C15 LuIr2(100) deposited on tetragonal BaTe3(001) / ML-r2SCAN+rVV10 with HSE06 band edges (remark: this method failed a lab check) / electron barrier: 0.45 eV
Bi4O4Se3 (Amm2, no. 38), substitutional fluorine on the selenium site (FSe) / an ML model of the study of a defect (r2SCAN, against HSE06's band edges) (remark: further charges may be stable) / defect's formation energy in mid-gap, under the growth that favours it: 0.61 eV
CdAl2O4 (cadmium aluminate) (Cm, no. 8) / ML-r²SCAN / mean electron effective mass: 0.38 m_e
MgSnAs2 (I-42d, no. 122) / ML-r2SCAN+rVV10 / mean lattice thermal conductivity with one isotope of each element at 300 K by the Boltzmann equation in r2SCAN: 13.6 W/(m K)
amorphous Hf39Al32Sr29 oxynitride with 18% N / ML-r2SCAN+rVV10 (remark: a learned potential made the glass) / formation energy: -3.06 eV/atom
ZnSe (zinc selenide) (P63mc, no. 186), (21-30) surface plane, from the bulk band edges / ML-HSE / ionization energy: 6.31 eV
amorphous Ge40Fe36B24 oxide / ML-r2SCAN+rVV10 (remark: a learned potential made the glass) / formation energy: -2.03 eV/atom
film of rhombohedral ScCl3(0001) on tetragonal MnF2(100) / ML-r2SCAN+rVV10 with HSE06 band edges / valence offset (film less substrate): -1.35 eV
InSnO3 (P-31m, no. 162), (2-1-11) surface plane, from the bulk band edges / ML-HSE / ionization energy: 6.59 eV
BaCaGe2O6 (Pmn21) / ML-r²SCAN / shear modulus: 91 GPa
LiAsC2 (I-42d, no. 122) / ML-r2SCAN+rVV10 / mean lattice thermal conductivity with one isotope of each element at 300 K by the Boltzmann equation in r2SCAN: 18.2 W/(m K)
amorphous Se61Te21Sn18 / ML-r2SCAN+rVV10 (remark: a learned potential made the glass) / density: 4.98 g/cm³
Bi2Ti4O11 (C2/c), interstitial H / ML-DD-RSH-CAM (remark: further charges may be stable) / transition level above valence band (0/-1): 4.19 eV
Sc2CoP (P21/m, no. 11) / ML-r²SCAN / predicted band gap: 0.00 eV
Al3Ni5BiIrPd3 (Pmma, no. 51) / ML-r²SCAN / formation energy: -0.42 eV/atom
ZnGeN2 (Pna21), (100) surface / ML-r2SCAN+rVV10 / ionization energy: 5.62 eV
Hf2ON2 (P1, no. 1), indium interstitial (In(i)) / an ML model of the study of a defect (r2SCAN, against HSE06's band edges) (remark: further charges may be stable) / defect's formation energy in mid-gap, under the growth that favours it: 3.98 eV
amorphous Sn58Ga31Zn11 oxide / ML-r²SCAN (remark: a learned potential made the glass) / static dielectric constant: 13.8
bcc V(111) with a rutile RuO2(110) overlayer / ML-r2SCAN+rVV10 (remark: this method failed a lab check) / work of separation: 6.01 J/m²
Be3SbN (P63/mmc, no. 194), substitutional oxygen on the nitrogen site (ON) / ML-r2SCAN+rVV10 with HSE06 band edges (remark: further charges may be stable) / transition level above valence band (+1/0): 1.01 eV
AgMgInTe3 (C2221, no. 20), (5 1 0) surface plane / ML-r²SCAN / ionization energy: 5.56 eV
cation-ordered rock salt lithium orthoniobate, substitutional copper on the lithium site (CuLi) / ML-HSE (remark: further charges may be stable) / transition level above valence band (+1/0): 2.79 eV
B2AlSb3 (I-4m2, no. 119), interstitial antimony (Sb(i)) / ML-r2SCAN+rVV10 with HSE06 band edges (remark: further charges may be stable) / transition level above valence band (0/-1): 0.48 eV
BaScCuS3 (Cmcm), (131) surface / ML-r²SCAN / surface energy: 0.56 J/m2
U3TaSi2Ge2 (P4/mbm, no. 127), (2 1 1) surface plane / ML-GGA-PBEsol / work function: 3.73 eV
Ba3Xe2Br4Cl6 (P42/nmc) / ML-HSE / electronic permittivity: 3.53
P-4m2 AlGaAs2(112) [zincblende (110)] on I-42d CuGaS2(110) / ML-r2SCAN+rVV10 (remark: this method failed a lab check) / work of separation: 1.49 J/m²
SrMgCdP2 (P21/m) / ML-r2SCAN and r2SCAN+rVV10 / static dielectric constant: 15.9
CuScAlTiTe6 (P1, no. 1), (0 0 1) surface plane / ML-r²SCAN / adsorption energy of S by r2SCAN: 0.18 eV
Ni2Mo3O8 (P63mc, no. 186) / ML-r2SCAN+U (remark: without LO-TO splitting) / highest zone-center phonon frequency: 805 cm-1
TiMoSi4 (P4/mmm) / ML-r²SCAN / phonon-limited resistivity at 300 K: 17.8 μΩ cm
Ta4WGeB2 (I4/mcm, no. 140), (0 0 1) surface plane / ML-r²SCAN / surface energy: 2.76 J/m2